Compound	Space group	Case	Functional	Remark	Trap level Et − Ev (+/0) [eV]
Al5C3N	P6_3/mmc	substitutional silicon on the aluminum site	ML-r²SCAN with HSE06 band edges	further charges may be stable	2.32
potassium thallium indium selenide (KTlIn2Se4)	P4/mcc	substitutional erbium on the indium site	ML-HSE06	further charges may be stable; 4f levels left out	0.11
gamma-B	-	hydrogen interstitial	ML-HSE06	further charges may be stable	2.17
Mg2TeSe	Cm	substitutional chlorine on the selenium site	ML-r²SCAN+rVV10 with HSE06 band edges	further charges may be stable	2.82
barium strontium yttrium sulfide (BaSrY2S5)	P2_1/m	strontium on the barium site	ML-DD-RSH-CAM	further charges may be stable	0.28
Pr5C2O8(TeO3)3F	P-1	O on F's site	ML-r²SCAN with HSE06 band edges	further charges may be stable; 4f levels left out	0.60
Rb4Ge3B6O17	Cc	hydrogen interstitial	ML-DD-RSH-CAM	further charges may be stable	6.24
Bi2S3	Pnma	Br on S's site	ML-r²SCAN+rVV10 with HSE06 band edges	further charges may be stable	1.95
Sr2Si	Pnma	interstitial Sr	ML-HSE06	further charges may be stable	0.81
barium strontium oxide (Ba2Sr3O5)	P2_12_12_1	oxygen interstitial	ML-r²SCAN+rVV10 with HSE06 band edges	further charges may be stable	0.36
Mg2ZnSe2S	Cmc2_1	substitutional aluminum on the zinc site	ML-DD-RSH-CAM	further charges may be stable	4.23
strontium hafnium oxide (Sr2HfO4)	Imma	strontium interstitial	ML-HSE06	further charges may be stable	4.86